Surrogate-model predictions

compound & functional & interface separation energy [J/m²] \\
\hline
ZrGe(001) (Pnma)/ScTe(10$\bar{1}$0) (P6$_3$/mmc) stack & estimated r2SCAN+rVV10 & 0.94 \\
Pnma YAlO3(100) on Cmc21 K2S3(100) & estimated r2SCAN+rVV10 & 0.91 \\